Surrogate-model predictions

Formula & System & Theory & Long-range migration barrier [eV] \\
\hline
4H-SiC & +4 state of the interstitial Sn atom & ML-HSE06 & 3.7 \\